Calculated results with some random noise added

Calculations on a La_Hf substitution next to Ti at a Hf site in Hf0.5Zr0.5O2 in hafnia's polar orthorhombic form, with Hf and Zr in alternate (001) planes with approximate HSE06 (remark: the host may rearrange around La_Hf–Ti_Hf(+2); the host may rearrange around La_Hf(+1)) yield an energy lowering upon pairing, La_Hf(+1) + Ti_Hf(+1) → La_Hf–Ti_Hf(+2) of 0.06 eV.